Learned estimates of DFT results (not first-principles results).

Sr2NpF3 in C2/m, no. 12 | ML-r2SCAN+rVV10 | distance to the next conduction band of its spin: 0.29 eV
CoV2(As2O7)2 in P21/c | ML-r2SCAN+U | distance to the next conduction band of its spin: 0.00 eV
Sr2AcPuSe6 in P21/c, no. 14 | ML-r²SCAN | distance to the next conduction band of its spin: 0.00 eV
Ag4CrIr3S8 in R-3m, no. 166 | ML-r²SCAN | distance to the next conduction band of its spin: 0.20 eV
CrVW2O8 in Cmmm, no. 65 | ML-r2SCAN+U | distance to the next conduction band of its spin: 0.54 eV
Co5AsO8 in C2/c, no. 15 | ML-r2SCAN+U | distance to the next conduction band of its spin: 0.03 eV
Rb8NpPa6NbS12O12 in Im-3m | ML-r²SCAN | distance to the next conduction band of its spin: 0.01 eV
Ac2FeMoO6 in P-1, no. 2 | ML-r2SCAN+U | distance to the next conduction band of its spin: 0.31 eV
LiPuO2(PO4) in P-1, no. 2 | ML-r²SCAN | distance to the next conduction band of its spin: 0.04 eV
columbite-type MnV2O6 | ML-r2SCAN+U | distance to the next conduction band of its spin: 0.01 eV
Cs2RbMnCl6 in I4/mmm, no. 139 | ML-r2SCAN+U+rVV10 | distance to the next conduction band of its spin: 3.64 eV
CsUH2Cl8 in P-1, no. 2 | ML-r2SCAN+rVV10 | distance to the next conduction band of its spin: 0.03 eV